{"formula": "Pt₅P", "sg": "#3", "xc": "ML-DFT (r2SCAN)", "bare plasma frequency ωpl [eV]": 3.67}
{"formula": "Fe₅Co", "sg": "#65", "xc": "ML-DFT (r2SCAN)", "bare plasma frequency ωpl [eV]": 6.26}